Surrogate-model predictions

## Yb(110)/SrRuO₃(010)
surrogate r2SCAN+rVV10 results
work of separation: 4.3 J/m²

## CaIn₂P₂(0001)/RbAu(110)
surrogate r2SCAN+rVV10 results
work of separation: 1.2 J/m²

## RuO₂(101)/CuAu₃(100)
surrogate r2SCAN+rVV10 results
work of separation: 1.7 J/m²

## tetragonal BaTiO₃(110)/AlInP₂(100) [zincblende (110)]
surrogate r2SCAN+rVV10 results
work of separation: 1.7 J/m²

## IrSb₃(110)/Cu₃VS₄(110)
surrogate r2SCAN+rVV10 results
work of separation: 1.2 J/m²

## Pd₁₆S₇(110)/As₂Te₃(201)
surrogate r2SCAN+rVV10 results
remark: this method failed a lab check: work of separation
work of separation: 1.6 J/m²

## Ta(100)/PdHg(101)
surrogate r2SCAN+rVV10 results
work of separation: 3.3 J/m²

## P21/c Pt5Se4(001) on P6/mmm TaB2(0001)
surrogate r2SCAN+rVV10 results
work of separation: 2.9 J/m²